Estimates from a network trained on simulations for known or invented materials (not simulated directly)

- RaCsAs (F-43m), Va_Cs^× center, Cs-rich chemical potentials: ML-r2SCAN meta-GGA defect formation enthalpy ΔHf 1.50 eV
- TaLa2KO6 (C2/m), Va_O^× center, O-rich chemical potentials: ML-r2SCAN+U defect formation enthalpy ΔHf 6.53 eV
- PtGeO4 (Pbcn), Va_O^× center, O-rich chemical potentials: ML-r2SCAN meta-GGA defect formation enthalpy ΔHf 2.95 eV
- silver indium oxide (R-3m), Va_Ag^× center, Ag-rich chemical potentials: ML-r2SCAN meta-GGA defect formation enthalpy ΔHf 1.56 eV
- RuBiO4 (Cmcm), Va_O^× center, O-rich chemical potentials: ML-r2SCAN meta-GGA defect formation enthalpy ΔHf 2.28 eV
- Ru6CoV5 (Cmmm), Va_Co^× center, Co-rich chemical potentials: ML-r2SCAN meta-GGA defect formation enthalpy ΔHf 1.45 eV
- InZnAsS (R3m), Va_Zn^× center, Zn-rich chemical potentials: ML-r2SCAN+rVV10 defect formation enthalpy ΔHf 2.21 eV
- Ir5AuS8 (F-43m), Va_Ir^× center, Ir-rich chemical potentials: ML-r2SCAN+rVV10 defect formation enthalpy ΔHf 0.81 eV
- Y2Mg9Sc9Sb15N2 (P21), neutral Sb vacancy, Sb-rich: ML-r2SCAN meta-GGA defect formation enthalpy ΔHf 2.67 eV
- Ca3Sn2GeTe6 (Pnnm), neutral Sn vacancy, Sn-rich: ML-r2SCAN meta-GGA defect formation enthalpy ΔHf 0.63 eV
- Mo5HfLi5Se8 (P1), Va_Se^× center, Se-rich chemical potentials: ML-r2SCANh defect formation enthalpy ΔHf 3.80 eV
- ZnAuBa (Pnma), Va_Zn^× center, Zn-rich chemical potentials: ML-r2SCAN meta-GGA defect formation enthalpy ΔHf 0.45 eV
- cadmium aluminum selenide (I-4), Va_Se^× center, Se-rich chemical potentials: ML-r2SCAN+rVV10 defect formation enthalpy ΔHf 3.29 eV
- Bi2Ni2Ba (I4/mmm), Va_Ba^× center, Ba-rich chemical potentials: ML-r2SCAN meta-GGA defect formation enthalpy ΔHf 3.36 eV
- InSe (P-3m1), neutral Se vacancy, Se-rich: ML-r2SCAN+rVV10 defect formation enthalpy ΔHf 2.50 eV
- HfCaTl2Se4 (C2/c), Va_Se^× center, Se-rich chemical potentials: ML-r2SCAN+rVV10 defect formation enthalpy ΔHf 3.70 eV